Estimated by a model fitted to DFT

{"compound": "RbAgO(110) (I4/mmm) covered by PtSi(011) (Pnma)", "method": "ML-estimated r2SCAN+rVV10", "remark": "this method failed a lab check: work of separation", "work of separation W_sep [J/m²]": 0.7}
{"compound": "P42/mnm MoO2(001) on Pm-3m HoRh(110)", "method": "ML-estimated r2SCAN+rVV10", "work of separation W_sep [J/m²]": 2.9}
{"compound": "Na2S5(110) (Pnma) covered by Zr5Si3(10-10) (P6_3/mcm)", "method": "ML-estimated r2SCAN+rVV10", "remark": "this method failed a lab check: work of separation", "work of separation W_sep [J/m²]": 3.6}
{"compound": "NaMgAs(001) (P4/nmm) covered by BaO(100) (Fm-3m)", "method": "ML-estimated r2SCAN+rVV10", "work of separation W_sep [J/m²]": 0.5}
{"compound": "NiF2(100) (P4_2/mnm) covered by LaPt2(110) (Fd-3m)", "method": "ML-estimated r2SCAN+rVV10", "remark": "this method failed a lab check: work of separation", "work of separation W_sep [J/m²]": 1.3}
{"compound": "Ta(100) (Im-3m) covered by PrH2(110) (Fm-3m)", "method": "ML-estimated r2SCAN+rVV10", "work of separation W_sep [J/m²]": 2.4}
{"compound": "P6/mmm YGa2(10-11) on R-3m Sr3V2O8(01-12)", "method": "ML-estimated r2SCAN+rVV10", "remark": "this method failed a lab check: work of separation", "work of separation W_sep [J/m²]": 1}
{"compound": "Na2O(111) (Fm-3m) covered by Pb(100) (Fm-3m)", "method": "ML-estimated r2SCAN+rVV10", "remark": "this method failed a lab check: work of separation", "work of separation W_sep [J/m²]": 0.4}
{"compound": "Ni3P(110) (I-4) covered by W(111) (Im-3m)", "method": "ML-estimated r2SCAN+rVV10", "work of separation W_sep [J/m²]": 4.3}
{"compound": "F-43m SiGe(110) on P63/mmc LiO(0001)", "method": "ML-estimated r2SCAN+rVV10", "work of separation W_sep [J/m²]": 0.7}
{"compound": "CoF2(101) (P4_2/mnm) covered by NbTe2(20-1) (C2/m)", "method": "ML-estimated r2SCAN+rVV10", "remark": "this method failed a lab check: work of separation", "work of separation W_sep [J/m²]": 0.4}
{"compound": "PtSi(101) (Pnma) covered by Ir(111) (Fm-3m)", "method": "ML-estimated r2SCAN+rVV10", "work of separation W_sep [J/m²]": 3.8}